Output of a DFT surrogate for real and hypothetical materials.

ML-DFT-HSE06 gives Si<sub>0.42</sub>Al<sub>0.32</sub>Ta<sub>0.26</sub>O<sub>1.798</sub>N<sub>0.115</sub> glass (remark: a learned potential made the glass) an estimated band gap including tail states of 4.4 eV.
ML-DFT-HSE06 gives Ge<sub>26</sub>Si<sub>15</sub>S<sub>59</sub> glass (at.%) (remark: a learned potential made the glass) an estimated E<sub>gap</sub> (excl. tail states) of 2.8 eV.
ML-DFT-r2SCAN predicts that (SiO<sub>2</sub>)<sub>0.505</sub>(MgO)<sub>0.341</sub>(Al<sub>2</sub>O<sub>3</sub>)<sub>0.099</sub>(TiO<sub>2</sub>)<sub>0.055</sub> glass (remark: a learned potential made the glass) has an estimated band gap including tail states of 3.5 eV.
ML-DFT-HSE06 predicts that (SiO<sub>2</sub>)<sub>0.718</sub>(Al<sub>2</sub>O<sub>3</sub>)<sub>0.282</sub> glass (remark: a learned potential made the glass) has an estimated band gap including tail states of 5.8 eV.
ML-DFT-HSE06 gives (Al<sub>2</sub>O<sub>3</sub>)<sub>0.351</sub>(TeO<sub>2</sub>)<sub>0.541</sub>(TiO<sub>2</sub>)<sub>0.108</sub> glass (remark: a learned potential made the glass) an estimated band gap including tail states of 3.9 eV.
ML-DFT-r2SCAN gives (Al<sub>2</sub>O<sub>3</sub>)<sub>0.699</sub>(Sc<sub>2</sub>O<sub>3</sub>)<sub>0.243</sub>(TiO<sub>2</sub>)<sub>0.058</sub> glass (remark: a learned potential made the glass) an estimated band gap including tail states of 3.6 eV.
ML-DFT-HSE06 gives Si<sub>0.64</sub>Ta<sub>0.21</sub>Sc<sub>0.15</sub>O<sub>1.236</sub>N<sub>0.53</sub> glass (remark: a learned potential made the glass) an estimated band gap including tail states of 3.8 eV.
ML-r²SCAN+D3 predicts that amorphous As20Sb10Se70 (remark: a learned potential made the glass) has an estimated E<sub>gap</sub> (excl. tail states) of 1.4 eV.
ML-DFT-HSE06 predicts that amorphous Si20Ge12Te24Se44 (remark: a learned potential made the glass) has an estimated E<sub>gap</sub> (excl. tail states) of 2.0 eV.
ML-DFT-HSE06 gives Mg<sub>0.95</sub>Sc<sub>0.05</sub>O<sub>0.578</sub>N<sub>0.298</sub> glass (remark: a learned potential made the glass) an estimated band gap including tail states of 2.8 eV.
ML-DFT-HSE06 gives Sr<sub>0.6</sub>Si<sub>0.27</sub>Sc<sub>0.13</sub>O<sub>1.181</sub>N<sub>0.103</sub> glass (remark: a learned potential made the glass) an estimated band gap including tail states of 4.0 eV.
ML-r²SCAN+D3 gives Ge<sub>12</sub>Si<sub>12</sub>As<sub>34</sub>Te<sub>42</sub> glass (at.%) (remark: a learned potential made the glass) an estimated E<sub>gap</sub> (excl. tail states) of 1.1 eV.
ML-r²SCAN+D3 predicts that Ga<sub>12</sub>As<sub>5</sub>Te<sub>67</sub>S<sub>16</sub> glass (at.%) (remark: a learned potential made the glass) has an estimated E<sub>gap</sub> (excl. tail states) of 1.0 eV.
ML-DFT-HSE06 predicts that Ga<sub>13</sub>Ge<sub>16</sub>Si<sub>9</sub>Se<sub>48</sub>S<sub>14</sub> glass (at.%) (remark: a learned potential made the glass) has an estimated E<sub>gap</sub> (excl. tail states) of 2.5 eV.
ML-DFT-HSE06 predicts that Ga<sub>9</sub>As<sub>8</sub>Te<sub>29</sub>Se<sub>54</sub> glass (at.%) (remark: a learned potential made the glass) has an estimated E<sub>gap</sub> (excl. tail states) of 1.5 eV.
ML-DFT-r2SCAN predicts that Ta<sub>0.39</sub>La<sub>0.34</sub>Si<sub>0.27</sub>O<sub>1.398</sub>N<sub>0.418</sub> glass (remark: a learned potential made the glass) has an estimated band gap including tail states of 3.0 eV.
ML-DFT-HSE06 predicts that (La<sub>2</sub>O<sub>3</sub>)<sub>0.354</sub>(Al<sub>2</sub>O<sub>3</sub>)<sub>0.22</sub>(SiO<sub>2</sub>)<sub>0.236</sub>(TiO<sub>2</sub>)<sub>0.189</sub> glass (remark: a learned potential made the glass) has an estimated band gap including tail states of 5.0 eV.
ML-DFT-HSE06 gives amorphous Si₀.₆Al₀.₃₂Y₀.₀₄Ti₀.₀₄OxNy (N/(N+O) = 0.35) (remark: a learned potential made the glass) an estimated band gap including tail states of 3.6 eV.
ML-DFT-HSE06 gives Ga<sub>11</sub>Si<sub>42</sub>Te<sub>47</sub> glass (at.%) (remark: a learned potential made the glass) an estimated E<sub>gap</sub> (excl. tail states) of 1.7 eV.
ML-DFT-HSE06 gives (Al<sub>2</sub>O<sub>3</sub>)<sub>0.307</sub>(SiO<sub>2</sub>)<sub>0.51</sub>(TiO<sub>2</sub>)<sub>0.183</sub> glass (remark: a learned potential made the glass) an estimated band gap including tail states of 4.5 eV.
ML-DFT-HSE06 gives amorphous Ge20As25Se55 (remark: a learned potential made the glass) an estimated E<sub>gap</sub> (excl. tail states) of 2.1 eV.
ML-DFT-r2SCAN predicts that (SiO<sub>2</sub>)<sub>0.692</sub>(Al<sub>2</sub>O<sub>3</sub>)<sub>0.099</sub>(MgO)<sub>0.132</sub>(TiO<sub>2</sub>)<sub>0.077</sub> glass (remark: a learned potential made the glass) has an estimated band gap including tail states of 3.3 eV.
ML-DFT-r2SCAN predicts that (SiO<sub>2</sub>)<sub>0.765</sub>(Sc<sub>2</sub>O<sub>3</sub>)<sub>0.235</sub> glass (remark: a learned potential made the glass) has an estimated band gap including tail states of 4.3 eV.
ML-DFT-r2SCAN gives amorphous Sb57Sc23Sr20 oxide (remark: a learned potential made the glass) an estimated band gap including tail states of 3.1 eV.